Estimated by a model fitted to DFT

formula	symmetry	case	method	result
HfO2	Pca21	first-neighbour pair formed by substitutional Fe on the Hf site and substitutional Sr on the Hf site	ML-predicted HSE06	binding energy for all-neutral constituents 0.83 eV
4H-SiC	P63mc	Ba on Si's site next to Pt on C's site	ML-estimated HSE06	reaction energy gain for Ba_Si(-1) + Pt_C(+1) → Ba_Si–Pt_C(0) 2.94 eV
diamond cubic Si	Fd-3m	complex of aluminum in place of one silicon atom and bromine on the silicon site	surrogate HSE06	binding energy associated with Al_Si(-1) + Br_Si(+1) → Al_Si–Br_Si(0) 1.33 eV
alpha-Al2O3	-	one Se atom in place of a host O atom adjacent to substitutional C on the Al site	ML-estimated HSE06	complex binding energy with E_F at the valence band's top 0.35 eV